A fitted model's guesses for materials that may not exist (not first-principles results):

Calculations on Sr4Co2FeO9 (P1, triclinic) (T = 300 K) with ML-r2SCAN+U yield a LTC along the c-axis of 4.9 W/m-K.